Estimates for ideal, clean interfaces

WB(001) [I41/amd]/CoB(001) [Pnma]
functional: ML-predicted r2SCAN+rVV10
work of separation W_sep: 4.73 J/m^2

Ce(001) on HfC(001) (rock salt structure)
functional: ML-predicted r2SCAN+rVV10
remark: this method has passed no lab check, and failed one on pairs that react
work of separation W_sep: 2.58 J/m^2

Na2S(111) [Fm-3m]/GeSe(100) [Pnma]
functional: ML-predicted r2SCAN+rVV10
work of separation W_sep: 0.32 J/m^2

In(101) [I4/mmm]/LaPd3(111) [Pm-3m]
functional: ML-predicted r2SCAN+rVV10
work of separation W_sep: 2.11 J/m^2

CdF2(111) [Fm-3m]/NaTmS2(0001) [R-3m]
functional: ML-predicted r2SCAN+rVV10
work of separation W_sep: 0.76 J/m^2

R-3m Bi(0001) on P63/mmc NiSb(0001)
functional: ML-predicted r2SCAN+rVV10
work of separation W_sep: 1.39 J/m^2

HfH2(101) [I4/mmm]/CuSe2(010) [Pnnm]
functional: ML-predicted r2SCAN+rVV10
work of separation W_sep: 2.07 J/m^2

MoN(10-11) [P63mc]/Ta2B(101) [I4/mcm]
functional: ML-predicted r2SCAN+rVV10
work of separation W_sep: 5.36 J/m^2

TaIr3(100) [Pm-3m]/Au(100) [Fm-3m]
functional: ML-predicted r2SCAN+rVV10
work of separation W_sep: 4.26 J/m^2

CuPd(110) on Nb2C(01−12) (anti-CdI2 structure)
functional: ML-predicted r2SCAN+rVV10
remark: this method has passed no lab check, and failed one on pairs that react
work of separation W_sep: 3.82 J/m^2

CeO2(110) [Fm-3m]/PbTe(100) [Fm-3m]
functional: ML-predicted r2SCAN+rVV10
work of separation W_sep: 0.6 J/m^2

CaMg2As2(0001) [P-3m1]/BeAl2O4(100) [Pnma]
functional: ML-predicted r2SCAN+rVV10
work of separation W_sep: 1.79 J/m^2

NdZn(110) [Pm-3m]/Ba3MgNb2O9(11-20) [P-3m1]
functional: ML-predicted r2SCAN+rVV10
remark: this method failed a lab check: work of separation
work of separation W_sep: 1.37 J/m^2

RuB2(001) [Pmmn]/Sn(100) [I41/amd]
functional: ML-predicted r2SCAN+rVV10
work of separation W_sep: 2.77 J/m^2

Mo2B(001) [I4/mcm]/Gd3BiO3(100) [C2/m]
functional: ML-predicted r2SCAN+rVV10
remark: this method failed a lab check: work of separation
work of separation W_sep: 2.74 J/m^2

Mo(100) [Im-3m]/HoS(100) [Fm-3m]
functional: ML-predicted r2SCAN+rVV10
work of separation W_sep: 2.37 J/m^2